These calculated values have been blurred a little, so none is exact

According to approximate r2SCAN, iron hopping between interstitial positions in monoclinic zirconia (q=+3, unpaired electrons: 3) (remark: If the spin changes on the way, to 5 unpaired electrons, the barrier in r2SCAN could be as low as 2.87 eV; If the spin changes on the way, to 5 unpaired electrons, the barrier in HSE06 could be as low as 2.59 eV) has a migration barrier along [1 0 1] of 3.67 eV.
According to approximate HSE06, the iron–vacancy pair moving on the aluminum sublattice in zinc-blende aluminum arsenide (q=-3, unpaired electrons: 5) has a migration barrier in all three dimensions of 1.83 eV.
At the approximate r2SCAN level, magnesium hopping between interstitial positions in orthorhombic disilicon dinitride oxide (q=+2) shows a migration barrier along [0 0 1] of 0.48 eV.
At the approximate r2SCAN level, potassium hopping between interstitial positions in α-quartz silica (q=+1) shows a migration barrier along [0 0 1] of 0.03 eV.
At the approximate r2SCAN level, helium hopping between interstitial positions in zinc-blende ZnS (q=0) shows a migration barrier in all three dimensions of 0.77 eV.
According to approximate r2SCAN, hydrogen hopping between interstitial positions in bulk 2H-tungsten disulfide (q=+1) has an E<sub>mig</sub> within the (0 0 1) plane of 0.53 eV.
At the approximate HSE06 level, Al migration by the vacancy mechanism in GaN in P63mc (wurtzite, on Ga's site, paired with a vacancy of Ga, charge -3) shows an E<sub>mig</sub> within the (0 0 1) plane of 2.42 eV.
According to approximate HSE06, sodium hopping between interstitial positions in orthorhombic yttrium fluoride (q=+1) has a migration barrier along [0 1 0] of 1.37 eV.